tetragonal Cu3Pt4ScCa2 (P-4m2, no. 115)
functional: ML-r2SCAN
formation energy per atom: -0.7 eV per atom

Zn3P4S (Pna21)
functional: ML-r²SCAN+D4
formation energy per atom: -0.4 eV per atom

Sr4TeSeS2 (R-3m)
functional: ML-r²SCAN+rVV10
formation energy per atom: -2.3 eV per atom

rhombohedral PdRuZrGe2 (R-3m, no. 166)
functional: ML-r2SCAN
formation energy per atom: -0.5 eV per atom

monoclinic In7Fe15GeBi7O45 (P2_1/c, no. 14)
functional: ML-r2SCAN
formation energy per atom: -1.6 eV per atom

monoclinic RbPF4 (C2/c, no. 15)
functional: ML-r2SCAN
formation energy per atom: -2.7 eV per atom

monoclinic MoLaN3 (C2/c, no. 15)
functional: ML-HSE06
formation energy per atom: -0.9 eV per atom

hexagonal Al3Sc7 (P6_3mc, no. 186)
functional: ML-r2SCAN
formation energy per atom: -0.3 eV per atom

Mg2RuW (P4/mmm)
functional: ML-LDA
formation energy per atom: 0.1 eV per atom

monoclinic TiPd2TlO5 (P2_1/c, no. 14)
functional: ML-r2SCAN
formation energy per atom: -1.5 eV per atom

orthorhombic Ir2V3Ta3 (Fmm2, no. 42)
functional: ML-r2SCAN
formation energy per atom: -0.5 eV per atom

monoclinic La4AsBi2S (P2/m, no. 10)
functional: ML-r²SCAN+rVV10
formation energy per atom: -1.7 eV per atom

tetragonal Ag10InZn4Y5 (P4/mmm, no. 123)
functional: ML-r2SCAN
formation energy per atom: -0.3 eV per atom

orthorhombic Ir3O2 (Aem2, no. 39)
functional: ML-HSE06
formation energy per atom: -0.3 eV per atom

orthorhombic Au5SrAs2 (Immm, no. 71)
functional: ML-r2SCAN
formation energy per atom: -0.3 eV per atom

Nb14AlFe2Si7Ni22 (P4/mmm)
functional: ML-r2SCAN
formation energy per atom: -0.4 eV per atom

orthorhombic CoLa2C19 (Cmmm, no. 65)
functional: ML-PBEsol
formation energy per atom: 0.0 eV per atom

orthorhombic BeTi3B4C (Amm2, no. 38)
functional: ML-r2SCAN
formation energy per atom: -0.9 eV per atom

monoclinic LiCaZn4Cr4Si5O24As (C2, no. 5)
functional: ML-r²SCAN+U
formation energy per atom: -2.5 eV per atom

monoclinic Rh2MgTe4 (C2/m, no. 12)
functional: ML-r2SCAN
formation energy per atom: -0.5 eV per atom

orthorhombic NbMgLiO4 (Pnma, no. 62)
functional: ML-r2SCAN
formation energy per atom: -2.8 eV per atom

orthorhombic C2H6CoO6 (Pbca, no. 61)
functional: ML-r²SCAN+rVV10
formation energy per atom: -1.0 eV per atom

orthorhombic PtMn4F12 (P2_12_12, no. 18)
functional: ML-r2SCAN
formation energy per atom: -2.6 eV per atom

Ba4SrCa (P2/m)
functional: ML-r²SCAN+rVV10
formation energy per atom: 0.0 eV per atom

Li4Cs3Ge3O7(TeO6)(TeO3) (Cm)
functional: ML-r2SCAN
formation energy per atom: -1.7 eV per atom

orthorhombic La3Sc15Te18AuS (Cmcm, no. 63)
functional: ML-r2SCAN
formation energy per atom: -1.5 eV per atom

monoclinic SnLa2S4 (C2/m, no. 12)
functional: ML-r²SCAN+rVV10
formation energy per atom: -1.8 eV per atom

hexagonal Lu3C2Bi (P6_3/mmc, no. 194)
functional: ML-r2SCAN
formation energy per atom: -0.7 eV per atom

tetragonal Rh3Ir3Sn2CuZn3 (P4mm, no. 99)
functional: ML-r2SCAN
formation energy per atom: -0.3 eV per atom

In2GaTe4 (I-42m)
functional: ML-r²SCAN+rVV10
formation energy per atom: -0.3 eV per atom

Sc6Fe4Rh2C9 (Imm2)
functional: ML-r2SCAN
formation energy per atom: -0.4 eV per atom

tetragonal CuSiNS (I4/mcm, no. 140)
functional: ML-r²SCAN+rVV10
formation energy per atom: -0.6 eV per atom